These calculated values have been blurred a little, so none is exact.

Result for vacancy-mediated molybdenum diffusion on the rhodium sublattice in fcc Rh (Fm-3m), approximate r²SCAN level, highest solute-jump saddle-point energy E_sp: 1.79 eV.
What does approximate HSE give for the pairing energy (neutral defects, energy cost of separating the pair) of the O_S-V_Mo complex in 2H-MoS2 (P6_3/mmc)? 0.8 eV.
The value we adopt for the approximate HSE pairing energy (E_F at the CBM, energy cost of separating the pair) of Mg on Si's site next to N on O's site in alpha-quartz SiO2 (P3221) (remark: Mg_Si–N_O(-3) may not be converged; Mg_Si–N_O can rearrange into a lower defect) is -1.96 eV.
Next is vacancy-mediated tungsten diffusion on the cobalt sublattice in hcp Co (P6_3/mmc), where approximate r²SCAN puts the E_a for diffusion at 2.76 eV.
Here the barrier height for holes going from SnSb2Te4 to PtSSe for PtSSe on SnSb2Te4 (remark: this method failed a lab check: barrier for holes) is given by approximate r2SCAN+rVV10 with HSE06 band edges as about 0.99 eV.
Applied to a vacancy of Ga next to interstitial F in wurtzite GaN (P63mc) (remark: v_Ga–F_i(0) can rearrange into a lower defect; v_Ga–F_i can rearrange into a lower defect), approximate r²SCAN gives the (0/1-) thermodynamic transition level above the valence band edge as about 0.6 eV.
The value we adopt for the approximate r²SCAN E(impurity at interface) − E(impurity in bulk Ge) of Al in place of Ge or Si at the interface of Ge on Si0.25Ge0.75(001) (1.59×10¹⁴ per cm²) (remark: the alloy is an ordered stand-in) is about -0.05 eV.
What does approximate r²SCAN give for the E(dopant in Al0.5Ga0.5As) − E(dopant in GaAs) of Sb in place of As at the interface of Al0.5Ga0.5As on GaAs(001) (1.56×10¹⁴ per cm²)? 0.19 eV.
The approximate r²SCAN value of the highest solute-jump saddle-point energy E_sp for vacancy-mediated magnesium diffusion on the titanium sublattice in rutile TiO2 (P4_2/mnm, -6 charge state) (remark: 1 of the search's elastic bands or relaxations gave no result, which could hide a lower path; The guest and the vacancy have formal charges of one sign, so they may repel, and be kept together only by the definition) is about 1.76 eV.
Within approximate HSE, the (1-/2-) thermodynamic transition level below the conduction band edge for the Li_Zn-N_O complex in indium gallium zinc oxide InGaZnO4 (P2/m, ordered alloy) comes to about 0.36 eV.
For the segregation energy normalised per defect for Cu Σ27(115) with S_i at GB site 1 (3× cell), the approximate r2SCAN (Ansatz, relaxing) value is about -0.7 eV.
The barrier height for electrons going from AlInAs2 to SnS obtained with approximate r2SCAN+rVV10 with HSE06 band edges for orthorhombic SnS(100) on a tetragonal AlInAs2(100) [zincblende (110)] substrate is about -0.02 eV.
Density functional theory with approximate r²SCAN puts the E(solute at interface) − E(solute in bulk Si0.5Ge0.5) for Zn in place of Ge or Si at the interface of Si0.5Ge0.5 on Si(001) (0.84×10¹⁴ per cm²) (remark: the alloy is an ordered stand-in) at 0.12 eV.
Approximate r²SCAN | aluminum containing dissolved strontium at 500 kelvin | ΔE_seg (deepest site) | about -2.66 eV
For Ir(001) on LaScO3(001) (orthorhombic perovskite structure), we find the approximate r2SCAN+rVV10 with HSE06 band edges n-type Schottky barrier height to be about 3.19 eV.
Here the E(solute at interface) − E(solute in bulk In0.5Al0.5As) for manganese incorporated on aluminum, gallium or indium sites at the interface between In0.5Al0.5As and the In0.5Ga0.5As(001) substrate (1.44×10¹⁴/cm²) is given by approximate r²SCAN as about 0.0 eV.
For the pairing energy (Cl_O (q = +1) + La_Al (q = 0) ⇌ (Cl_O–La_Al) (q = +1), energy cost of separating the pair) for the Cl_O-La_Al complex in corundum (Al2O3), the approximate PBE0 value is about 0.5 eV.
Entry for the GaAs/AlAsP (P content 6.25%) interface, coherently strained to (001)-oriented GaAs: approximate HSE06 with spin–orbit coupling barrier height for holes going from GaAs to AlAs0.9375P0.0625 = 0.75 eV.
